ML estimates for materials that may not exist (not simulated directly).

Calculations on La3GeI3 (C2/m) with ML-r2SCAN+rVV10 yield a predicted band-gap energy of 0.00 eV. With ML-r²SCAN, we obtain for Zn8In3Ga5O20 (R3m) a predicted band-gap energy of 1.60 eV. With ML-r²SCAN, we obtain for Ba3YZn7In2Pd4 (P4/m) a predicted band-gap energy of 0.00 eV. With ML-GGA-PBEsol, we obtain for Sr4Ag3Ga (Pmm2) a predicted band-gap energy of 0.00 eV. Calculations on Ca7Bi2SiO6 (Cmcm) with ML-rev-vdW-DF2 yield a predicted band-gap energy of 1.31 eV. With ML-r²SCAN, we obtain for BaCa2MnPHI4 (Pc) a predicted band-gap energy of 2.25 eV. Calculations on In4AlGe3 (I-4m2) with ML-r²SCAN yield a predicted band-gap energy of 0.00 eV. With ML-r²SCAN, we obtain for ScHf7Os8 (P-62m) a predicted band-gap energy of 0.00 eV. With ML-r²SCAN, we obtain for Mn2Co4Ga (C2/m) a predicted band-gap energy of 0.00 eV. With ML-r2SCAN+rVV10, we obtain for MgZn2In9As3Se12 (P1) a predicted band-gap energy of 1.06 eV. With ML-r2SCAN+U, we obtain for Ni2CaO3 (P63/mmc) a predicted band-gap energy of 3.28 eV. With ML-r²SCAN, we obtain for Ba2Zn4CoGe3 (P21/m) a predicted band-gap energy of 0.00 eV.